Within ML-RPBE, the (100) facet of monoclinic Li5GeN3 (space group C2/c, #15) is found to have a DFT (RPBE) adsorption energy for H* of -0.23 eV.
The (001) facet of orthorhombic YTa4Se8 (space group Cmce, #64) was studied in ML-RPBE, where its DFT (RPBE) adsorption energy for H* equals -0.25 eV.
Within an ML model of the study of adsorption in HSE06 (starting from r2SCAN+rVV10's structures), the (110) facet of tetragonal MnPr2Pd2 (space group P4/mbm, #127) is found to have an energy of adsorption of HCOO from the Heyd–Scuseria–Ernzerhof (HSE06) functional of -3.35 eV.
The (11-21) surface of HoSrGa (space group P-62m) was studied in ML-DFT (r2SCAN), where its ΔE_F* (r2SCAN) equals -3.42 eV.
The (110) facet of cubic Y4NiIn (space group F-43m, #216) was studied in an ML model of the study of adsorption in HSE06 (starting from r2SCAN's structures), where its energy of adsorption of CO from the Heyd–Scuseria–Ernzerhof (HSE06) functional equals -2.83 eV.
Within ML-DFT (r2SCAN), the (110) facet of tetragonal FeCo3Ga4 (space group P4/mmm, #123) is found to have a ΔE_N* (r2SCAN) of -0.45 eV.
The (0001) facet of rhombohedral Tm2Mn2Co15 (space group R-3m, #166) was studied in ML-RPBE, where its DFT (RPBE) adsorption energy for C* equals 1.58 eV.
Within ML-RPBE, the (0001) surface of V3Pt2 (space group P63/mmc) is found to have a DFT (RPBE) adsorption energy for O* of -0.65 eV.
Within an ML model of the study of adsorption in HSE06 (starting from r2SCAN's structures), the (110) surface of CuReGePtAu2 (space group Fm-3m) is found to have an energy of adsorption of COOH from the Heyd–Scuseria–Ernzerhof (HSE06) functional of -1.17 eV.
Within ML-RPBE, the (110) facet of cubic zirconium (Zr) (space group Im-3m, #229) is found to have a DFT (RPBE) adsorption energy for C* of 0.34 eV.
The (111) surface of Au2InTe3 (space group Cc) was studied in ML-RPBE, where its DFT (RPBE) adsorption energy for O* equals 1.65 eV.
The (010) facet of triclinic HfIn20Se39S (space group P-1, #2) was studied in an ML model of the study of adsorption in HSE06 (starting from r2SCAN's structures), where its energy of adsorption of CO from the Heyd–Scuseria–Ernzerhof (HSE06) functional equals -0.26 eV.
Within an ML model of the study of adsorption in HSE06+D4 (starting from r2SCAN's structures), the (01-18) surface of Hf2FeCu2GeRh2 (space group R3m) is found to have a ΔE_H* (HSE06+D4) of -0.93 eV.
Within ML-DFT (r2SCAN), the (121) facet of tetragonal Ni3Cd2 (space group P4/m, #83) is found to have a ΔE_H* (r2SCAN) of -0.68 eV.
Within ML-RPBE, the (010) facet of orthorhombic Y5Ga8Fe4Ni3 (space group Pmm2, #25) is found to have a DFT (RPBE) adsorption energy for S* of -2.59 eV.
The (001) facet of tetragonal Hf2VIr (space group P4/mmm, #123) was studied in ML-RPBE, where its DFT (RPBE) adsorption energy for H* equals -0.73 eV.